ML-r²SCAN+rVV10 with HSE06 band edges gives P42/mnm IrO2(101) on I-42m Cu2CdSiTe4(110) (remark: this method failed a lab check) an n-type Schottky barrier of 0.8 eV.
ML-r²SCAN+rVV10 with HSE06 band edges gives a pyrite-type PdAs2(100) contact to wurtz-stannite Cu2CdSiSe4(110) (remark: this method failed a lab check) an n-type Schottky barrier of 0.8 eV.
ML-r²SCAN+rVV10 with HSE06 band edges gives a cubic ScPd3(100) contact to rock-salt MgO(100), coincidence cell 2 (remark: this method failed a lab check) an n-type Schottky barrier of 3.3 eV.
ML-r²SCAN+rVV10 with HSE06 band edges gives a fcc Al(100) contact to rhombohedral AlF3(0001), coincidence cell 2 (remark: this method failed a lab check) an n-type Schottky barrier of 2.8 eV.